ML-r2SCAN meta-GGA predicts that Sr₂AgHgCdTa₃O₁₂ (Pmc2₁, orthorhombic) has an elastic modulus of 186 GPa.